Estimates, from a fitted model

Each compound, then its ML-estimated Debye temperature [K]
VSbRh | 290
VLi4BAsO10 | 486
LiYb3O5 | 388
Nb0.08Ta0.92 | 254
Ca3.2Tm0.8Bi3 | 193
Hf2.2Ni2Sn0.8 | 309
Fe3CdC | 401
LaGe3Pt (I4mm) | 282
Zn2Si | 413
AgMn2O6 | 326
Pt2TbB2O | 322
TaKSiO5 | 443
rhombohedral Al7Rb (R-3m, #166) | 379
cubic Zr0.83Ta0.17C0.99 (Fm-3m, #225) | 670
TaBa5N5 | 213
HfVTiScTa | 221
Lu0.7Sc0.3MnSi | 365
Mo5P0.93As0.07B2 | 493
Pd0.7W0.3 | 347
NiPd2O6 | 418
LaCu0.4Te1.8S0.2 | 215
Zn4MgGd | 298
Li1.5Cd3.5Pt2H9 | 247
Sn0.47Sb0.53Au | 148